Surrogate-model predictions

Formula, Symmetry, System, Functional, Remark, Result
wurtzite aluminium nitride, P6_3mc, (Li_Al + O_i) complex, ML-predicted HSE06, -, binding energy (positive if they attract) (Li_Al(+1) + O_i(+1) → Li_Al–O_i(+2)) 1.61 eV
corundum (aluminium oxide), -, (Ag_Al + C_Al) complex, ML-estimated HSE06, -, binding energy (positive if they attract) (Ag_Al(-2) + C_Al(-1) → Ag_Al–C_Al(-3)) 0.08 eV
monoclinic HfZrO4 (hafnium zirconate), Pc, "(Sr_Hf + W_Hf) complex, chemically ordered alloy", ML-HSE06, shallow levels aren't counted, transition level above valence band (-2/-3) 5 eV
diamond-cubic germanium, Fd-3m, "Hf diffusing interstitially, +2 charge state", estimated r2SCAN, -, migration barrier 1.46 eV
4H-carborundum, -, complex formed by a P-for-C substitution and interstitial vanadium, ML-predicted HSE06, shallow levels aren't counted, transition level above valence band (+2/+1) 1.85 eV
anatase titanium(IV) oxide, I4_1/amd, (F_O + Zr_Ti) complex, ML-estimated HSE06, -, binding energy (positive if they attract) (between neutral defects) -0.09 eV
monoclinic hafnium dioxide, P2_1/c, (Ca_Hf + Ca_Hf) complex, surrogate HSE06, shallow levels aren't counted, transition level above valence band (-2/-4) 2.04 eV
β-trisilicon tetranitride, -, (As_Si + Ba_Si) complex, ML-predicted HSE06, -, binding energy (positive if they attract) (As_Si(+1) + Ba_Si(-1) → As_Si–Ba_Si(0)) 1.17 eV
2H-tungsten(IV) sulfide, -, (Mo_W + Se_S) complex, ML-HSE06, -, binding energy (positive if they attract) (between neutral defects) -0.1 eV
monoclinic InGaZnO4 (indium gallium zinc oxide), P2/m, "(As_O + Li_Zn) complex, chemically ordered alloy", estimated HSE06, shallow levels aren't counted, transition level above valence band (0/-1) 2.38 eV
wurtzite gallium mononitride, -, (Ag_Ga + V_Ga) complex, estimated HSE06, -, binding energy (positive if they attract) (Ag_Ga(0) + v_Ga(0) → Ag_Ga–v_Ga(0)) 1.8 eV
bixbyite indium sesquioxide, -, (Al_In + S_O) complex, ML-predicted HSE06, shallow levels aren't counted, transition level above valence band (+6/+4) 0.69 eV
argutite (germanium oxide), -, (F_O + Co_i) complex, ML-HSE06, -, binding energy (positive if they attract) (between neutral defects) 0.16 eV
Si, Fd-3m, "I migration by the interstitial mechanism, diamond-cubic, charge +1", ML-estimated HSE06, -, migration barrier 1.88 eV
diamond (carbon), -, (Ga_C + V_C) complex, ML-estimated HSE06, -, binding energy (positive if they attract) (Ga_C(-1) + v_C(0) → Ga_C–v_C(-1)) 7.09 eV
tetragonal tin(II) oxide, P4/nmm, "N diffusing interstitially, -3 charge state", ML-estimated r2SCAN, -, migration barrier 1.25 eV
cubic Y2O3, Ia-3, Sc on Y's site next to W on Y's site, surrogate HSE06, shallow levels aren't counted, transition level above valence band (-2/-3) 5.58 eV
MgO, Fm-3m, Te on O's site next to interstitial C, surrogate HSE06, -, binding energy (positive if they attract) (Fermi level at the conduction band's bottom) 0.65 eV
c-boron nitride, -, (N_B + Sb_B) complex, estimated HSE06, -, binding energy (positive if they attract) (Fermi level at mid-gap) 0.96 eV
alpha-quartz SiO2, P3221, Ca on Si's site next to interstitial F, ML-predicted HSE06, -, binding energy (positive if they attract) (Ca_Si(+1) + F_i(0) → Ca_Si–F_i(+1)) 2.17 eV
wurtzite beryllium monoxide, -, (C_O + F_O) complex, ML-estimated HSE06, shallow levels aren't counted, transition level above valence band (0/-1) 3.98 eV
zinc-blende ZnS, -, (Cl_S + Mo_Zn) complex, ML-HSE06, -, binding energy (positive if they attract) (Cl_S(+1) + Mo_Zn(-1) + e⁻ → Cl_S–Mo_Zn(-1)) 0.99 eV
hexagonal lanthanum(III) oxide, P-3m1, (Ga_O + Zn_La) complex, ML-predicted HSE06, -, binding energy (positive if they attract) (Ga_O(0) + Zn_La(-1) → Ga_O–Zn_La(-1)) 1.63 eV
Si2N2O, Cmc21, Ga on Si's site next to interstitial Cu, ML-estimated HSE06, shallow levels aren't counted, transition level below conduction band (0/-2) 1.18 eV